Read every value below as a machine-learned estimate of what the stated method would give, not as a calculation or measurement. Some random noise has been added.

Surrogate DFT (r2SCAN) predicts the segregation energy (negative when the best interface site is more stable than a site inside the semiconductor) for an extra gold atom between lattice sites placed at the Er-on-SiGe(100) interface (remark: an idealized interface) to be -3.5 eV.
The segregation energy per dopant atom for one beryllium atom in place of a host Si atom at the plane of contact between TaGe2 and Si(100) (remark: an idealized interface), according to surrogate DFT (r2SCAN), is -1.5 eV.
If surrogate DFT (r2SCAN) is used for alpha-FeSi2 (tetragonal) on SiGe(100) with zinc at a site normally held by Si at the interface (remark: an idealized interface), the resulting interfacial segregation energy (energy at the preferred interface site, taking the semiconductor interior as zero) is -1.5 eV.
As for an interstitial chlorine atom located at the Ge(111)/NbO (relaxed from COD 1010410) boundary (remark: an idealized interface), the segregation energy per atom (most stable interface position minus a position inside the semiconductor) with surrogate DFT (r2SCAN) comes out at about -4.1 eV.
The surrogate DFT (r2SCAN) value of the interfacial segregation energy for magnesium substituting for Si at an interface site in the Ti5Sn3/Si(111) stack (remark: an idealized interface) is about -2.7 eV.
In the surrogate DFT (r2SCAN) description of the S_Si substitutional defect located at the SiGe(100)/Hf2Si (CuAl2 type) boundary (remark: an idealized interface), the segregation energy (final minus initial energy as the dopant leaves the semiconductor interior for the best interface site) is about -3.33 eV.
Here the bulk-to-interface segregation energy for an extra chromium atom between lattice sites at the boundary between Si(100) and a film of ScGe (remark: an idealized interface) is given by surrogate DFT (r2SCAN) as -2.2 eV.
The value we adopt for the surrogate DFT (r2SCAN) interface segregation energy (referenced to the dopant inside the semiconductor, negative if the best interface site attracts it) of interstitial scandium at the interface of Ca5Ge3 (relaxed from COD 1525750) on Ge(100) (remark: an idealized interface) is -1.00 eV.
Q: What is the surrogate DFT (r2SCAN) dopant segregation energy (positive if the dopant prefers the semiconductor interior to every interface site) for a substitutional phosphorus atom at the plane of contact between Gd and SiGe(110) (remark: an idealized interface)? A: -1.3 eV.
Estimated interface segregation energy (referenced to the dopant inside the semiconductor, negative if the best interface site attracts it) for nitrogen at an interstitial site at the a-TaYO4/Si(100) interface (remark: an idealized interface; a learned potential made the glass) (surrogate DFT (r2SCAN)): -1.1 eV.
For a single sulfur atom replacing Si at the SiGe(100) face beneath a layer of Pt3Si (remark: an idealized interface), the dopant segregation energy (best interface site relative to the semiconductor interior, negative if the interface is preferred) expected from surrogate DFT (r2SCAN) is -2.1 eV.
We consider the ScPd2Ga (relaxed from COD 1523491)/Ge(100) heterointerface hosting an extra manganese atom between lattice sites (remark: an idealized interface), for which the surrogate DFT (r2SCAN) interfacial segregation energy is -2.7 eV.
Result for arsenic occupying one Si site located at the SiGe(100)/V3Ge (relaxed from COD 1538974) boundary (remark: an idealized interface), surrogate DFT (r2SCAN) level, segregation energy (final minus initial energy as the dopant leaves the semiconductor interior for the best interface site): about -1.2 eV.
For selenium on the Si sublattice at the buried interface of K-covered Si(111) (remark: an idealized interface), the surrogate DFT (r2SCAN) solute segregation energy (energy with the dopant at its preferred interface site less that with it in the semiconductor) is about -2.82 eV.
Modelling beryllium occupying one Si site sitting between the BaGe6 film and the Si(110) surface (remark: an idealized interface) with surrogate DFT (r2SCAN), one finds that the interfacial segregation energy (energy at the preferred interface site, taking the semiconductor interior as zero) is -0.7 eV.
The surrogate DFT (r2SCAN) result for the segregation energy (negative when the best interface site is more stable than a site inside the semiconductor) of the La5Si3/Si(100) interface with one sulfur atom in place of a host Si atom (remark: an idealized interface) is -4.7 eV.
The surrogate DFT (r2SCAN) value of the interfacial segregation energy (energy at the preferred interface site, taking the semiconductor interior as zero) for the PtZn/Si(100) heterointerface hosting an interstitial gold atom (remark: an idealized interface) is -1.8 eV.
